Output of a DFT surrogate for materials that may not exist:

Within ML-r2SCAN+U, ZnCoO4 (I41md) is found to have a Drude plasma energy ħΩ_p of 1.6 eV.
Within ML-DFT-r2SCAN, tetragonal Fe4CrTi5 (P4/mmm, No. 123) is found to have a Drude plasma energy ħΩ_p of 3.5 eV.
Within ML-DFT-r2SCAN, monoclinic Sr6La2Co4Cu3H16Pd (P2/m, No. 10) is found to have a Drude plasma energy ħΩ_p of 1.4 eV.
rhombohedral RhTcO2 (R-3m, No. 166) was studied in ML-r2SCAN+U, where its Drude plasma energy ħΩ_p equals 6.0 eV.
tetragonal Ga2AuNi3 (P4/mmm, No. 123) was studied in ML-DFT-r2SCAN, where its Drude plasma energy ħΩ_p equals 5.8 eV.
Within ML-DFT-r2SCAN, orthorhombic CeLiGe2 (Pnma, No. 62) is found to have a Drude plasma energy ħΩ_p of 1.6 eV.
monoclinic Pd8Si2Te (C2/m, No. 12) was studied in ML-DFT-r2SCAN, where its Drude plasma energy ħΩ_p equals 4.3 eV.
monoclinic Au2Ho (C2/m, No. 12) was studied in ML-DFT-r2SCAN, where its Drude plasma energy ħΩ_p equals 4.5 eV.